Machine-learning estimates, not calculations

Be substituting for Ga directly beside the Na_Ga substitutional defect in wurtzite GaN was studied in estimated HSE06, where its fixed-charge binding energy for Be_Ga(-1) + Na_Ga(-1) → Be_Ga–Na_Ga(-2) equals 0.14 eV.
Fe on Sc's site next to Mg on Sc's site in bixbyite Sc2O3 was studied in ML-predicted HSE06 (remark: shallow levels aren't counted), where its ε(0/-1) referenced to the valence band edge equals 1.32 eV.
Mg on Si's site next to interstitial O in alpha-quartz SiO2 was studied in estimated HSE06, where its energy released by the reaction Mg_Si(+1) + O_i(+1) → Mg_Si–O_i(+2) equals 2.57 eV.
Vacancy-mediated I_N (V_N partner), q = -1 in BN (zinc-blende) was studied in ML-r2SCAN, where its hopping barrier for long-range diffusion equals 6.39 eV.
A complex of barium on the hafnium site and interstitial iron in monoclinic HfO2 was studied in ML-predicted HSE06, where its binding energy (Fermi level at the conduction band's bottom) equals -0.02 eV.
Within ML-predicted HSE06, Al substituting for Si paired with a missing Si atom in diamond cubic Si [Fd-3m] (remark: shallow levels aren't counted) is found to have an energy of the -1/-2 transition above the valence band top of 1.08 eV.
Within ML-estimated r2SCAN, interstitial S in charge state +1 in C [Fd-3m] (diamond-cubic) is found to have a kinetic barrier to long-range diffusion of 2.61 eV.
Within surrogate HSE06, As on O's site next to Ba on La's site in rhombohedral LaAlO3 is found to have a binding energy evaluated at the conduction band's bottom of -0.1 eV.
Within ML-HSE06, interstitial Cu with the Cu_i defect as its nearest neighbour in sapphire (Al2O3) is found to have a fixed-charge binding energy (q = +4) of -1 eV.
Within estimated HSE06, a complex of W at a site normally held by Hf and S substituting for O at nearest-neighbour separation in Hf0.5Zr0.5O2 in hafnia's polar orthorhombic form, with Hf and Zr in alternate (001) planes is found to have a fixed-charge binding energy (q = -3) of 1.15 eV.
A complex of Mg substituting for Zr and a Zr atom at an interstitial site in monoclinic ZrO2 was studied in surrogate HSE06, where its binding energy (attraction positive) for Mg_Zr(-1) + Zr_i(+4) → Mg_Zr–Zr_i(+3) equals 1.98 eV.
Be on Zn's site next to interstitial Cu in wurtzite ZnO was studied in ML-HSE06, where its neutral binding energy equals 0.4 eV.
Bi substituting for Si adjacent to an extra F atom between lattice sites in 4H-SiC [P63mc] was studied in ML-HSE06, where its energy gain upon Bi_Si(+1) + F_i(+1) → Bi_Si–F_i(+2) equals -0.24 eV.
Within estimated HSE06, the Ti-on-Ge substitution paired with one N atom in place of a host O atom at nearest-neighbour distance in tetragonal GeO2 is found to have a binding energy (positive if they attract) (N_O(-1) + Ti_Ge(0) → N_O–Ti_Ge(-1)) of -0.16 eV.
Within ML-predicted HSE06, Ti on the Si sublattice with the Li-on-Si substitution as its nearest neighbour in β-Si3N4 [P63/m] is found to have a binding energy (positive if they attract) (Li_Si(-3) + Ti_Si(-1) → Li_Si–Ti_Si(-4)) of -1.44 eV.
Within ML-predicted HSE06, interstitial F beside a Nb_In substitution in zinc-blende InP [F-43m] is found to have an energy released by the reaction Nb_In(0) + F_i(-1) → Nb_In–F_i(-1) of 0.34 eV.